Estimates, from a fitted model

YMn₂FeN₄O₁₅ sample notes — ML-estimated electron work function should be 6.04 eV.
In what follows, the ML-estimated work function of GdAl6 is taken as 3.7 electron volts.
Yb$_{2}$Zr; ML-estimated electron work function; 2.1 eV